Approximate values from a learned model for known or invented materials

orthorhombic Sc3ZrPt2 in Pmc2_1, orthorhombic
functional: ML-r2SCAN
density: 8.38 g/cm³

tetragonal CuMnPd14 in P4/mmm, tetragonal
functional: ML-r2SCAN
density: 11.3 g/cm³

tetragonal LuIrSbO6 in P4_2nm, tetragonal
functional: ML-r2SCAN
density: 8.93 g/cm³

monoclinic C14H11N2LaO11 in P2_1, monoclinic
functional: ML-r2SCAN+rVV10
density: 2.22 g/cm³

La5Zn2Si in I4/mcm
functional: ML-r2SCAN
density: 6.08 g/cm³

Cr2Se2S in P-1
functional: ML-r2SCAN+rVV10
density: 5.20 g/cm³

monoclinic HfZr2Ni4As4 in Pm, monoclinic
functional: ML-r2SCAN
density: 8.47 g/cm³

Sn3Ga2 in Immm
functional: ML-r2SCAN
density: 6.70 g/cm³